Estimates, from a fitted model

# ML-estimated thermal conductivity κ [W/(cm K)]; ML-estimated bulk modulus B [GPa]
Ba2IrSe4: 0.0107, 51
cubic In0.991Be0.009Bi (F-43m): 0.0325, 40
Er0.97Dy0.03Rh2B2: 0.245, 180
NdAl0.8Ga0.2O3: 0.0449, 190
RbPrTe2: 0.0153, 27
SrFBaPSe3: 0.0083, 34
CsCd4P3 (P4/mmm): 0.0142, 33
Cs0.1Zr0.9Ag0.05Se2: 0.0187, 35